Machine-learning estimates, not calculations

estimated r2SCAN+rVV10 predicts that cubic YZn(110) on top of cubic LaS(100) has a work of separation of 1.2 J/m².
estimated r2SCAN+rVV10 predicts that hexagonal SrAs(10-10) on top of tetragonal BaZrN2(001) has a work of separation of 0.7 J/m².